# Estimates from a network trained on simulations for materials that may not exist

Calculations on Sc6Cr3CuP3O27 [I-42m] with ML-r2SCAN shifted to the HSE06 gap yield a refractive index nc at 589 nm of 2.20. With ML-r2SCAN+rVV10 shifted to the HSE06 gap, we obtain for Tl2CdBr2F2 [Ama2] a refractive index nc at 589 nm of 2.07. With ML-r2SCAN+rVV10 shifted to the HSE06 gap, we obtain for CsPuBr6 [R-3] a refractive index nc at 589 nm of 2.15. With ML-r2SCAN+rVV10 shifted to the HSE06 gap, we obtain for As2H44C22S2O7 [P2_1] a refractive index nc at 589 nm of 1.66. Calculations on Fr2NaNbTe4 [I-42m] with ML-r2SCAN+rVV10 shifted to the HSE06 gap yield a refractive index nc at 589 nm of 3.01. Calculations on SrCeAuTe3 [Cmcm] with ML-r2SCAN+rVV10 shifted to the HSE06 gap yield a refractive index nc at 589 nm of 3.20. Calculations on SrTa2O3(PO4)2 [R-3m] with ML-r2SCAN shifted to the HSE06 gap yield a refractive index nc at 589 nm of 1.88. Calculations on Tl2CsNiF6 [I4/mmm] with ML-r2SCAN+U shifted to the HSE06 gap yield a refractive index nc at 589 nm of 1.75. With ML-r2SCAN+U shifted to the HSE06 gap, we obtain for Ag2BaMnV2O8 [P-3m1] a refractive index nc at 589 nm of 2.20. Calculations on C8H12CaN2O4S [Pmc2_1] with ML-r2SCAN+rVV10 shifted to the HSE06 gap yield a refractive index nc at 589 nm of 1.68. Calculations on Sn2ThS5 [P4/nnc] with ML-r2SCAN shifted to the HSE06 gap yield a refractive index nc at 589 nm of 3.19. Calculations on LiSbOSe [Aem2] with ML-r2SCAN shifted to the HSE06 gap yield a refractive index nc at 589 nm of 3.28.